Approximate values from a learned model for possibly hypothetical materials (not calculations).

| Formula | Symmetry | Case | Method | Remark | Result |
|---|---|---|---|---|---|
| interface of InxAl1−xAs (x = 0.1875) with Si1−xGex (x = 0.59375) (substrate: Ge(110)) | - | - | ML-HSE06 with spin–orbit coupling | this method failed a lab check | valence band offset of the first layer with respect to the second layer -0.69 eV |
| NbB2/AlGaN2(10-10) interface | - | - | ML-r²SCAN with HSE06 band edges | this method failed a lab check | Schottky barrier to the conduction band 1.64 eV |
| C5H4BrClCuN | P21/c | - | ML-r²SCAN+rVV10 | - | conduction-band effective mass 5.8 m0 |
| palladium | No. 225 | niobium dissolved at low concentration | ML-DFT-r2SCAN | - | solution energy E_sol (elemental solute reference) -2.61 eV |